{"compound": "film of TaAs2(100) on RhP2(010) [Pnnm]", "method": "ML-r2SCAN+rVV10", "interfacial dipole [eV]": -0.1}
{"compound": "film of MgH2(101) on GaAs(100)", "method": "ML-r2SCAN+rVV10", "interfacial dipole [eV]": -0.9}
{"compound": "film of SrMoO4(001) on BeS(110)", "method": "ML-r2SCAN+rVV10", "interfacial dipole [eV]": -1.5}
{"compound": "film of SrRuO3(010) on ScAlN2(010) [wurtzite (10-10)]", "method": "ML-r2SCAN+rVV10", "interfacial dipole [eV]": 2.0}
{"compound": "film of PbF2(110) on HgS(100) [Fm-3m]", "method": "ML-r2SCAN+rVV10", "interfacial dipole [eV]": -0.5}
{"compound": "film of trigonal SiO2(10-10) on SrZn2As2(0001)", "method": "ML-r2SCAN+rVV10", "interfacial dipole [eV]": 2.3}
{"compound": "film of Ba2ZrO4(001) on LiF(100)", "method": "ML-r2SCAN+rVV10", "interfacial dipole [eV]": -0.9}
{"compound": "film of Ge(111) on LaSF(001)", "method": "ML-r2SCAN+rVV10", "interfacial dipole [eV]": 0.2}
{"compound": "film of Te2O5(001) on MgF2(110)", "method": "ML-r2SCAN+rVV10", "interfacial dipole [eV]": -0.4}
{"compound": "film of Cu(111) on Au2O3(010), fit 2", "method": "ML-r2SCAN+rVV10", "interfacial dipole [eV]": -1.4}
{"compound": "I4/mcm RbN3(100) on I-42m Cu2CdSnTe4(001)", "method": "ML-r2SCAN+rVV10", "interfacial dipole [eV]": -1.1}
{"compound": "film of K2Se(111) on K3Sb(10-11), fit 2", "method": "ML-r2SCAN+rVV10", "interfacial dipole [eV]": -0.4}
{"compound": "film of hexagonal C(0001) on NaO(0001) [P63/mmc]", "method": "ML-r2SCAN+rVV10", "interfacial dipole [eV]": 1.4}
{"compound": "Pnma BiF3(101) on Cm AlGa3N4(010) [wurtzite (11-20)]", "method": "ML-r2SCAN+rVV10", "interfacial dipole [eV]": 0.3}
{"compound": "film of HfTe3(10-1) on PrNbO4(22-1)", "method": "ML-r2SCAN+rVV10", "interfacial dipole [eV]": 0.5}
{"compound": "film of trigonal La2O3(0001) on Ge(111), fit 2", "method": "ML-r2SCAN+rVV10", "interfacial dipole [eV]": -1.7}